- Ta₄Nb₅Al₇V₈Au (Pmm2, No. 25): ML-r2SCAN unscreened plasma frequency 1.97 eV
- Ti₇FeNiPd₉Rh₆ (P4/mmm, No. 123): ML-r2SCAN unscreened plasma frequency 3.07 eV
- Sc3Mg12Ag (P4/mmm): ML-r2SCAN unscreened plasma frequency 3.99 eV
- Mg₄MnGa₂Au₄ (P2₁, No. 4): ML-r2SCAN unscreened plasma frequency 3.67 eV
- Y2Mg6In3 (P-62m): ML-r2SCAN unscreened plasma frequency 3.51 eV
- SrRhCuIn (P3̄m1, No. 164): ML-r2SCAN unscreened plasma frequency 4.66 eV
- Sr6Zn4Sn5Pt40 (Pmmm): ML-r2SCAN unscreened plasma frequency 2.86 eV
- La₅Bi₄As (I4/mmm, No. 139): ML-r2SCAN+rVV10 unscreened plasma frequency 0.90 eV
- Pd₃PtBi (P2₁/m, No. 11): ML-r2SCAN unscreened plasma frequency 3.75 eV
- Ca₂MgAg₇ (P4̄m2, No. 115): ML-r2SCAN unscreened plasma frequency 5.58 eV
- La6GaCu2 (Immm): ML-r2SCAN unscreened plasma frequency 1.78 eV
- TaNb₆In (Pm3̄, No. 200): ML-r2SCAN unscreened plasma frequency 3.06 eV
- Mo₄Ir₆O₁₉ (I23, No. 197): ML-r2SCAN unscreened plasma frequency 0.68 eV
- V4WB10 (P6/mmm): ML-r2SCAN unscreened plasma frequency 5.55 eV
- Si₂Ni₆SnPt₃ (I4/mcm, No. 140): ML-r2SCAN unscreened plasma frequency 2.83 eV
- Ti8Co3Al4 (P-4m2): ML-r2SCAN unscreened plasma frequency 1.64 eV
- La4GaCuGe2Au (Imm2): ML-r2SCAN unscreened plasma frequency 2.02 eV
- EuPt₄In (F4̄3m, No. 216): ML-r2SCAN unscreened plasma frequency 3.27 eV
- La₄AgIn₂ (I4/mmm, No. 139): ML-r2SCAN unscreened plasma frequency 2.62 eV
- Ba4In2SiAu3 (R3m): ML-r2SCAN+rVV10 unscreened plasma frequency 2.29 eV
- Mg₃Zr₃V₁₈Ag₃S₁₄ (Imma, No. 74): ML-r2SCAN unscreened plasma frequency 1.40 eV
- Sr₃Y₅Se₈ (R3̄m, No. 166): ML-r2SCAN unscreened plasma frequency 4.25 eV
- Mn6Be6Ag2Pd5Se5 (I4mm): ML-r2SCAN unscreened plasma frequency 2.55 eV
- Sc₆TiMn₃Ni₆ (P4/mmm, No. 123): ML-r2SCAN unscreened plasma frequency 3.83 eV
- ScRuIrSi₂ (I4̄m2, No. 119): ML-r2SCAN unscreened plasma frequency 4.97 eV
- SrLa₄Ga₅ (R3m, No. 160): ML-r2SCAN+rVV10 unscreened plasma frequency 2.52 eV
- Mg₂Ag₇Cu₂ (Amm2, No. 38): ML-r2SCAN unscreened plasma frequency 7.19 eV
- Co₅Ni₃Pt₇ (I4mm, No. 107): ML-r2SCAN unscreened plasma frequency 5.56 eV
- Hf₇Zr₉GaC₁₅ (Imma, No. 74): ML-r2SCAN, from the Fermi surface average unscreened plasma frequency 3.52 eV
- Zr6Be8B5P3 (P3m1): ML-r2SCAN unscreened plasma frequency 2.76 eV
- CaY₄Ti₃Pt₆Au₉ (I4mm, No. 107): ML-r2SCAN unscreened plasma frequency 3.17 eV
- Cu₄Pt₃Ta (Pmma, No. 51): ML-r2SCAN unscreened plasma frequency 3.84 eV